Formula & Symmetry & System & Functional & Remark & Result \\
\hline
C2H2N4O12 & P21/c & - & ML-r2SCAN+rVV10 & - & CBM effective mass 8.4 m0 \\
R-3 NiTiO3(10-11) on Cmce Ba2PdF6(111) & - & - & ML-r2SCAN+rVV10 with HSE06 band edges & - & valence band offset of NiTiO3 with respect to Ba2PdF6 0.28 eV \\
AuPb2 on Ge(001) & - & - & ML-DFT (r2SCAN) & - & γ_int 0.62 J/m² \\
a-Al2O3 with a crystalline Zr3WN4 metal gate & - & - & ML-DFT (r2SCAN) & a learned potential made the glass; this method failed a lab check & WF_eff 4.51 eV \\
a-Si0.6Sn0.4O2/ML WSe2 & - & - & ML-r2SCAN with hybrid band edges & a learned potential made the glass; this method failed a lab check & conduction band offset of Si0.6Sn0.4O2 with respect to WSe2 -0.34 eV \\
In0.9375Ga0.0625As0.5625Sb0.4375/HgMgSe (Hg fraction 0.125) interface grown on GaSb(001) & - & - & ML-HSE06 + spin-orbit coupling & this method failed a lab check & valence band offset of In0.9375Ga0.0625As0.5625Sb0.4375 with respect to Hg0.125Mg0.875Se 1.73 eV \\
amorphous Zr57Si29La14 oxynitride with 11% N & - & - & ML-r2SCAN+rVV10 & a learned potential made the glass & Young's modulus 111 GPa \\
Sc2Pt2SeSb & F-43m & - & ML-GW (G₀W₀@r2SCAN) & - & predicted band-gap energy 0.16 eV \\
PtFeMg2 & Cmmm & - & ML-DFT (r2SCAN) & - & predicted band-gap energy 0.00 eV \\
BaSe & Fm-3m & (331) surface & ML-r2SCAN+rVV10 & - & ionization energy 4.34 eV \\
amorphous Ge–Si–Sb–Se (22 at.% Ge, 8 at.% Si, 17 at.% Sb and 53 at.% Se) & - & - & ML-r2SCAN+D3 & a learned potential made the glass & E_form -0.17 eV/atom \\
TaWFe4 & P-3m1 & (10-10) surface & ML-DFT (r2SCAN) & - & E_surf 2.91 J/m² \\
Ag2ZrI2Cl4 & P2/c & - & ML-r2SCAN+rVV10 & - & modulus of elasticity in shear 7.1 GPa \\
Rb2Mg4Si2B4O15 & P2_1 & - & ML-DFT (r2SCAN) & - & electronic contribution to the dielectric constant 2.39 \\
Ca6CuZn5 & Cmmm & - & ML-DFT (r2SCAN) & - & resistivity ρ at 300 K 17.9 uOhm cm \\
ML MoSSe (S side down) on a HfSiS electrode & - & - & ML-r2SCAN+rVV10 & - & unrelaxed work of separation W_sep 0.30 J/m² \\
aluminum & - & Zr at infinite dilution & ML-DFT (r2SCAN) & - & solution energy E_sol (elemental solute reference) -1.31 eV \\
CaS(100)/Cu2ZnGeSe4(001) stack & - & - & ML-r2SCAN+rVV10 with HSE06 band edges & - & valence band offset of CaS with respect to Cu2ZnGeSe4 -1.20 eV \\
ScSnCl5 & C2/c & - & ML-DFT (r2SCAN) & - & predicted band-gap energy 2.98 eV \\
SrMo2O6 & Fm-3m & - & ML-DFT (r2SCAN) & - & resistivity ρ at 300 K 11.4 uOhm cm \\
ThSe(100) on top of GaAs(110) & - & - & ML-r2SCAN+rVV10 with HSE06 band edges & this method failed a lab check & Ec − EF at the interface 0.83 eV \\
MgPt9In4(0001) slab & P6_3/mmc & - & ML-RPBE & - & energy of adsorption of CO (GGA-RPBE) -1.46 eV \\
Ba8MgZn7P8F8 & I-4m2 & - & ML-r2SCANh & - & enthalpy of formation -2.18 eV/atom \\
TaPt6Ag & P4/mmm & neutral Ta vacancy, Ta-rich conditions & ML-DFT (r2SCAN) & - & formation energy 4.17 eV \\